Approximate values from a learned model for real and hypothetical materials (not simulated directly):

compound & theory & interface energy [J/m²] \\
\hline
Cu on GaAs(110) & ML-r²SCAN & 1.15 \\
Zn on a CdZnTe$_{2}$(001) substrate & ML-r²SCAN & 0.57 \\
TaB$_{2}$ on an AlGaAs$_{2}$(001) substrate & ML-r²SCAN & 1.32 \\
ScIr on a Si(001) substrate, with segregated Ba & ML-r²SCAN & 0.48 \\
CaAl$_{2}$ on an InP(001) substrate & ML-r²SCAN & -0.29 \\
PdSi on an AlP(110) substrate & ML-r²SCAN & 0.98 \\
Mg$_{2}$Au on a N-terminated diamond(001) substrate & ML-r²SCAN & 2.42 \\
YCu$_{2}$ on a Si(110) substrate, with segregated C & ML-r²SCAN & 0.10 \\
Rh$_{3}$Se$_{8}$ on a F-terminated diamond(111) substrate & ML-r²SCAN & -4.60 \\
Ni$_{2}$In$_{3}$ on an AlP(110) substrate & ML-r²SCAN & 1.15 \\
IrGe on an AlGaSb$_{2}$(001) substrate & ML-r²SCAN & 0.46 \\
Bi on an InGaP$_{2}$(001) substrate & ML-r²SCAN & 0.58 \\
VB$_{2}$ on a SiGe(110) substrate & ML-r²SCAN & 1.52 \\
PtZn on a ZnSe(110) substrate & ML-r²SCAN & 1.23 \\
Ni$_{2}$Ge on an AlGaN$_{2}$(0001) substrate & ML-r²SCAN & 1.73 \\
Cu2As on Ge(110) & ML-r²SCAN & 0.46 \\
Sm on a ZnO(10$\bar{1}$0) substrate & ML-r²SCAN & -6.83 \\
Ti$_{5}$Si$_{3}$ on a CdSe(000$\bar{1}$) substrate & ML-r²SCAN & -0.01 \\
IrSn2 on CdS(000-1) & ML-r²SCAN & 0.79 \\
ZrN on an AlGaN$_{2}$(0001) substrate & ML-r²SCAN & 0.60 \\
Ni$_{2}$Ge on a ZnTe(110) substrate & ML-r²SCAN & 1.21 \\
ErAu$_{2}$ on a SiGe(110) substrate & ML-r²SCAN & 0.72 \\
HfC on an AlP(001) substrate & ML-r²SCAN & 1.06 \\